# ML estimates for known or invented materials (not simulated directly)

When Cs3Rb2In5Mo10O40 [P2/m, monoclinic] is calculated with ML-r²SCAN+U, the formation energy is -2.1 eV/atom.
When Hf8Nb5C2N8 [R3m, rhombohedral] is calculated with ML-r²SCAN+rVV10, the formation energy is -1.5 eV/atom.
When La2FeGaC [P4/mmm, tetragonal] is calculated with ML-r²SCAN, the formation energy is -0.3 eV/atom.
We ran ML-r²SCAN on CaHg3BrF [P4/nmm, tetragonal] and found that its formation energy is -1.4 eV/atom.
When Ni2MnF6 [P-31m] is calculated with ML-r²SCAN+U+rVV10, the formation energy is -2.5 eV/atom.
We ran ML-r²SCAN+U on CuNi2O4 [C2/m, monoclinic] and found that its formation energy is -0.9 eV/atom.
When SrSnS3 [Pnma, orthorhombic] is calculated with ML-r²SCAN, the formation energy is -1.3 eV/atom.
We ran ML-r²SCANh on Ca4Be4Al4PC4N3 [P-6m2, hexagonal] and found that its formation energy is -0.7 eV/atom.